| formula | space group | case | theory | remark | result |
|---|---|---|---|---|---|
| Ba6PdPt2 | P-31m | - | ML-r2SCAN+rVV10 | - | K0 16 GPa |
| Sc3TlLi2F12 | #45 | - | ML-DFT-HSE06 | - | predicted energy gap 6.8 eV |
| a-Ga29Ge7Se64 | - | - | ML-DFT-r2SCAN | a learned potential made the glass | low-frequency dielectric constant 11 |
| Cu2CdSnS4 | I-42m | Al on Sn's site | ML-r2SCAN with HSE06 band edges | further charges may be stable | trap level Et − Ev (0/−) 0.0 eV |